copper containing dissolved bromine at 850 kelvin was studied in ML-r2SCAN meta-GGA, where its free energy of grain boundary segregation equals -1.10 eV.
Within ML-r2SCAN meta-GGA, platinum containing dissolved magnesium at 400 kelvin is found to have a free energy of grain boundary segregation of -0.02 eV.